Calculated results with some random noise added

We ran approximate HSE06 hybrid DFT on the (P_Si + S_C) complex in 4H-SiC and found that its binding energy (positive if bound) for P_Si[+] + S_C[+] -> (P_Si-S_C)[2+] is -0.22 eV. We ran approximate HSE06 hybrid DFT on the (F_O + In_Hf) complex in monoclinic HfO2 (P2_1/c) and found that its binding energy (positive if bound) for F_O[-] + In_Hf[-] -> (F_O-In_Hf)[2-] is 1.24 eV.